NaGdV₄O₁₂ [P2₁] was studied in ML-r2SCAN meta-GGA, where its predicted hydrostatic deformation potential of the gap (dE_g/dlnV) equals -0.20 eV.
BaCa₇Mg₂Zr₆O₂₂ [P1̄] was studied in ML-r2SCAN meta-GGA, where its predicted hydrostatic deformation potential of the gap (dE_g/dlnV) equals -1.77 eV.
Within ML-r2SCAN+rVV10, C₄H₈Li₂O₈ [P1̄] is found to have a predicted hydrostatic deformation potential of the gap (dE_g/dlnV) of 1.02 eV.
Within ML-r2SCAN+rVV10, Mn6H8KN5O2 [C2/c] is found to have a predicted hydrostatic deformation potential of the gap (dE_g/dlnV) of 1.14 eV.
Within ML-r2SCAN meta-GGA, Ag₂BeGeS₄ [I4̄] is found to have a predicted hydrostatic deformation potential of the gap (dE_g/dlnV) of -3.17 eV.
Within ML-r2SCAN+rVV10, NiSnSe₃ [C2/m] is found to have a predicted hydrostatic deformation potential of the gap (dE_g/dlnV) of 2.32 eV.
Within ML-r2SCAN meta-GGA, Na₃Pr₂(BO₃)₃ [P2₁/c] (remark: 4f levels left out) is found to have a predicted hydrostatic deformation potential of the gap (dE_g/dlnV) of -5.31 eV.
Within ML-r2SCAN+U, BeMnSeO₆ [P312] is found to have a predicted hydrostatic deformation potential of the gap (dE_g/dlnV) of -4.58 eV.
Ba₆Ni₇F₂₆ [Immm] was studied in ML-r2SCAN meta-GGA, where its predicted hydrostatic deformation potential of the gap (dE_g/dlnV) equals 0.20 eV.
NaNd₂RuO₆ [P2₁/c] was studied in ML-r2SCAN meta-GGA (remark: 4f levels left out), where its predicted hydrostatic deformation potential of the gap (dE_g/dlnV) equals 1.08 eV.
Within ML-r2SCAN meta-GGA, AuScS₂ [C2/m] is found to have a predicted hydrostatic deformation potential of the gap (dE_g/dlnV) of 3.80 eV.
Within ML-r2SCAN+U, Sr6Rh3GaO12 [C2] is found to have a predicted hydrostatic deformation potential of the gap (dE_g/dlnV) of -1.72 eV.
YP₃O₉ [C222₁] was studied in ML-r2SCAN meta-GGA, where its predicted hydrostatic deformation potential of the gap (dE_g/dlnV) equals -3.29 eV.
Within ML-r2SCAN+U, Sr₂MnVO₇ [Cm] is found to have a predicted hydrostatic deformation potential of the gap (dE_g/dlnV) of -0.02 eV.
C₂₁H₂₁OP [R3] was studied in ML-r2SCAN meta-GGA, where its predicted hydrostatic deformation potential of the gap (dE_g/dlnV) equals 1.12 eV.